1. orthorhombic Nb₂Ca₃O₈ [Cmce], Ca/Nb site exchange, charge: 0: ML-r²SCAN E_f (close antisite pair) 4.01 eV
2. KGaF4 [C2/c], Ga and K on each other's sites, charge: 0: ML-r²SCAN E_f (close antisite pair) 3.77 eV
3. cubic Sn₅Be₄As₄ [F4̄3m], Sn/Be site exchange, charge: 0: ML-r²SCAN E_f (close antisite pair) 1.27 eV
4. CuSbSe [P213], Cu and Sb on each other's sites, charge: 0: ML-r²SCAN E_f (close antisite pair) 1.74 eV
5. trigonal La₂Si₄NiAu [P31m], Ni/Si site exchange, charge: 0: ML-r²SCAN E_f (close antisite pair) 0.70 eV
6. tetragonal Ru₃CoSr₂B₄ [P4̄m2], Co/Ru site exchange, charge: 0: ML-r²SCAN E_f (close antisite pair) -0.22 eV
7. triclinic C₁₃H₁₃ClCuN₂O₂ [P1̄], N/Cl site exchange, charge: 0: ML-r²SCAN E_f (close antisite pair) 2.28 eV
8. orthorhombic NiZn₂O₄ [Imma], Ni/Zn site exchange, charge: 0: ML-r²SCAN+U E_f (close antisite pair) 0.36 eV
9. monoclinic Ga₃Pt₂ [C2/m], Ga/Pt site exchange, charge: 0: ML-r²SCAN E_f (close antisite pair) 1.45 eV
10. monoclinic ZnSnP₂O₈ [C2/m], Zn/Sn site exchange, charge: 0: ML-r²SCAN E_f (close antisite pair) 1.37 eV
11. triclinic Sc₃Er₃Ge₅ [P1̄], Sc/Ge site exchange, charge: 0: ML-r²SCAN E_f (close antisite pair) 3.13 eV
12. SrRhCu2 [P63/mmc], Cu and Rh on each other's sites, charge: 0: ML-r²SCAN E_f (close antisite pair) 0.08 eV
13. orthorhombic PdYSi₂ [Pnma], Si/Pd site exchange, charge: 0: ML-r²SCAN E_f (close antisite pair) 1.44 eV
14. tetragonal InZn₂CuS₄ [I4̄2m], Cu/Zn site exchange, charge: 0: ML-r²SCAN E_f (close antisite pair) 0.22 eV
15. orthorhombic ordered Si₀.₀₅Sn₀.₉Ge₀.₀₅Se₂ [Pnma], Sn/Si site exchange, charge: 0: ML-r²SCAN E_f (close antisite pair) 0.46 eV
16. monoclinic ZrGeSi [C2/c], Ge/Si site exchange, charge: 0: ML-r²SCAN E_f (close antisite pair) 0.00 eV
17. cubic ZrUN₂ [Fd3̄m], U/Zr site exchange, charge: 0: ML-r²SCAN E_f (close antisite pair) 0.55 eV
18. monoclinic Dy₃LaS₆ [P2₁/m], Dy/La site exchange, charge: 0: ML-r²SCAN E_f (close antisite pair) 0.45 eV
19. hexagonal InHf₂C [P6₃/mmc], Hf/In site exchange, charge: 0: ML-r²SCAN E_f (close antisite pair) 4.91 eV
20. orthorhombic Ga₅ZnRh₆ [Cmmm], Ga/Rh site exchange, charge: 0: ML-r²SCAN E_f (close antisite pair) 2.67 eV
21. NbSbO5 [C2/c], Nb and O on each other's sites, charge: 0: ML-r²SCAN+rVV10 E_f (close antisite pair) 9.93 eV
22. orthorhombic PdNbSi [Pnma], Nb/Pd site exchange, charge: 0: ML-r²SCAN E_f (close antisite pair) 1.45 eV
23. orthorhombic CaY₂P₄ [Fdd2], Ca/Y site exchange, charge: 0: ML-r²SCAN+rVV10 E_f (close antisite pair) 0.41 eV
24. orthorhombic Be₃HgO₄ [Pca2₁], Be/Hg site exchange, charge: 0: ML-r²SCAN E_f (close antisite pair) 1.34 eV